Estimates, from a fitted model

Columns: ML-estimated thermal conductivity [W/(m K)]; ML-estimated volume per atom V₀ [Å³]; ML-estimated Young's modulus [GPa]; ML-estimated Debye temperature [K]; ML-estimated shear modulus [gigapascals]
AgCl0.22Br0.78 = 0.63 24 22 146 8.4
LiSrPS4 = 1.53 23 43 287 17.1
PbBiCaS3Br [P4/nmm] = 0.68 26 52 201 20.8
Pd0.84Rh0.16 = 57 14.6 160 298 58
TlPS2 = 1.13 25 24 155 9.4
Ba3Ge2As4 = 1.38 31 59 227 23.6
Sc1.19Yb0.81Ti2O7 = 2.76 11.4 240 587 91
InGeTe2.85Gd0.15 = 0.58 31 37 167 14.6